Output of a DFT surrogate for known or invented materials

| Crystal | Method | CPD [eV] |
|---|---|---|
| P4/mmm TiAlN2(001) [rock salt (100)] on R-3m Pt3Te4(0001) | ML-r²SCAN+rVV10 | -3.0 |
| fcc Cu(111) with an orthorhombic NiGe(001) overlayer, coincidence cell 2 | ML-r²SCAN+rVV10 | -0.4 |